Estimated by a model fitted to DFT

Formula  Symmetry  System  Method  Remark  Result
cubic Y2O3  Ia-3  substitutional Mg on the Y site in the first coordination shell of interstitial O  estimated HSE06  shallow levels aren't counted  location of ε(+1/0) above the valence band edge 1.11 eV
wurtzite GaN  -  one F atom in an interstitial position with the Be_i defect as its nearest neighbour  surrogate HSE06  -  binding energy (attraction positive) for Be_i(+2) + F_i(-1) → Be_i–F_i(+1) 1.62 eV
alpha-Al2O3  R-3c  single Se atom replacing O in the first coordination shell of one Si atom in place of a host Al atom  ML-HSE06  shallow levels aren't counted  transition level above valence band (+2/+1) 1.31 eV
Hf0.5Zr0.5O2 in hafnia's polar orthorhombic form, with Hf and Zr in alternate (001) planes  -  scandium substituting for zirconium next to an oxygen atom at an interstitial site  ML-HSE06  -  binding energy for all-neutral constituents 0.64 eV
4H-SiC  -  complex formed by a Be substitutional on C and vanadium in an interstitial position  ML-estimated HSE  -  binding energy (energy cost of separating the pair) for (Be_{C}-vanadiumᵢ)⁰ formed from Be_{C}⁻ + vanadiumᵢ⁺ 3.16 eV
diamond cubic elemental silicon  #227  defect pair of H in an interstitial position and vanadium in an interstitial position  ML-estimated hybrid DFT (HSE06)  -  binding energy of the complex for (H_i-vanadium_i)[+1] from H_i[0] + vanadium_i[+1] (> 0 is attractive) 1.86 eV
monoclinic ZrO2  -  first-neighbour pair formed by Re at a site normally held by Zr and a single Cu interstitial  estimated HSE06  shallow levels aren't counted  ε(+1/0) above the valence band maximum 4.35 eV
polar orthorhombic HfO2  -  -6 state of vacancy-mediated Ag_Hf (V_Hf partner)  surrogate r2SCAN  -  rate-limiting migration barrier 2.36 eV